Estimated by a model fitted to DFT

ML-r2SCAN+rVV10 run on IrO2 (100) covered by ScSb (100) finished: work of separation W_sep = 3.18 J m⁻²
ML-r2SCAN+rVV10 run on P-3m1 Ag2F(01-11) on Fm-3m NaI(110) (remark: this method failed a lab check: work of separation) finished: work of separation W_sep = 0.9 J m⁻²
ML-r2SCAN+rVV10 run on Fm-3m NiSi2(110) on I4/mcm W2B(001) finished: work of separation W_sep = 4.47 J m⁻²
ML-r2SCAN+rVV10 run on rhombohedral LaAlO3 (01-12) covered by Ra (100) (remark: this method failed a lab check: work of separation) finished: work of separation W_sep = 1.68 J m⁻²
ML-r2SCAN+rVV10 run on Fe2O3 (0001) covered by YCo5 (0001) (remark: this method failed a lab check: work of separation) finished: work of separation W_sep = 2.49 J m⁻²
ML-r2SCAN+rVV10 run on TaB (111) covered by Pd3S (111) finished: work of separation W_sep = 4.01 J m⁻²
ML-r2SCAN+rVV10 run on SnO (001) covered by TiPtGe (100) finished: work of separation W_sep = 1.16 J m⁻²
ML-r2SCAN+rVV10 run on Pm-3m ScPt3(111) on Pm-3m LaMg(100) finished: work of separation W_sep = 3.25 J m⁻²
ML-r2SCAN+rVV10 run on TiRu (111) covered by NiSi (111) finished: work of separation W_sep = 4.75 J m⁻²
ML-r2SCAN+rVV10 run on hexagonal CdSe (10-10) covered by NbAu2 (10-11) (remark: this method failed a lab check: work of separation) finished: work of separation W_sep = 1.29 J m⁻²
ML-r2SCAN+rVV10 run on KZnF3 (110) covered by Nb6C5 (021) (remark: this method failed a lab check: work of separation) finished: work of separation W_sep = 1.4 J m⁻²
ML-r2SCAN+rVV10 run on ThIr5 (11-21) covered by VB (001) finished: work of separation W_sep = 5.48 J m⁻²
ML-r2SCAN+rVV10 run on I41/amd CaCrO4(101) on P-3m1 Li2CeP2(0001) finished: work of separation W_sep = 0.96 J m⁻²
ML-r2SCAN+rVV10 run on Sm2O2S (01-11) covered by SnSb2Te4 (0001) finished: work of separation W_sep = 0.28 J m⁻²
ML-r2SCAN+rVV10 run on P-421m AgYTe2(001) on P213 RuGe(100) finished: work of separation W_sep = 1.31 J m⁻²
ML-r2SCAN+rVV10 run on P-31c Ti3O(0001) on P3121 AlPO4(0001) (remark: this method failed a lab check: work of separation) finished: work of separation W_sep = 2.7 J m⁻²
ML-r2SCAN+rVV10 run on P4/nmm ZrSiS(001) on I4/mmm VNi3(001) finished: work of separation W_sep = 2.46 J m⁻²
ML-r2SCAN+rVV10 run on BiGaO3 (010) covered by Ta2GaC (0001) (remark: this method failed a lab check: work of separation) finished: work of separation W_sep = 1.51 J m⁻²
ML-r2SCAN+rVV10 run on Sr3GeO (010) covered by Nb5Si3 (100) (remark: this method failed a lab check: work of separation) finished: work of separation W_sep = 1.7 J m⁻²
ML-r2SCAN+rVV10 run on W (110)/O-terminated PtCoO2 (01−11) (delafossite type) interface (remark: this method has passed no lab check, and failed one on pairs that react) finished: work of separation W_sep = 3.71 J m⁻²
ML-r2SCAN+rVV10 run on TiGa3 (001) covered by Ta2N (0001) finished: work of separation W_sep = 4.65 J m⁻²
ML-r2SCAN+rVV10 run on HfSiS (001) covered by YNi2 (100) finished: work of separation W_sep = 1.95 J m⁻²
ML-r2SCAN+rVV10 run on I4/mcm CuAl2(110) on Pm-3m TaIr3(111) finished: work of separation W_sep = 4.57 J m⁻²
ML-r2SCAN+rVV10 run on 4H SiC (11-20) covered by Ni3Ge (110) (remark: this method failed a lab check: work of separation) finished: work of separation W_sep = 3.69 J m⁻²